# Surrogate-model predictions for materials that may not exist

With ML-r²SCAN, we obtain for a dilute Mg solute in Al (aluminum) (P6₃/mmc, hexagonal) an enthalpy of dissolution of the solute from its elemental form of 0.32 eV.
With ML-HSE06+D3, we obtain for Dy2GeI2 (R-3m) (remark: 4f levels left out) an estimated bandgap energy of 0.45 eV.